Within ML-r²SCAN+rVV10, Cu3Au (111) on a HfO2 (101) (tetragonal zirconia type) substrate (remark: this method failed a lab check) is found to have a W_sep of 0.9 J m-2. Within ML-r²SCAN, CaNb3Al2Co6 [Fm-3m, no. 225] is found to have a modulus of elasticity in shear of 88 GPa.